compound	symmetry	method	energy of formation [eV/atom]
La4Al3Se8S9	Pm-3m	ML-r²SCAN	-1.5